Properties predicted by machine learning for real and hypothetical materials (not calculations):

- orthorhombic SnIn₃Mg₄ (Pmma, #51): ML-DFT (r2SCAN) plasma frequency 7.53 eV
- tetragonal GaRh₄Sr₂Ge₃ (P-4m2, #115): ML-DFT (r2SCAN) plasma frequency 3.95 eV
- trigonal CoIr₃Ho₂ (P-3m1, #164): ML-r2SCAN, from the Fermi surface average Drude plasma frequency 2.81 eV
- monoclinic Y₆SbP₂S₃ (C2/m, #12): ML-DFT (r2SCAN) plasma frequency 3.83 eV
- orthorhombic CoNiSe₄ (Pnma, #62): ML-DFT (r2SCAN) plasma frequency 2.60 eV
- LaRh3Sb2 (Pnma): ML-DFT (r2SCAN) plasma frequency 2.19 eV
- Bi2SbAs (R3m): ML-r2SCAN+rVV10 plasma frequency 1.88 eV
- tetragonal SnHf₂P (P4/mmm, #123): ML-DFT (r2SCAN) plasma frequency 5.02 eV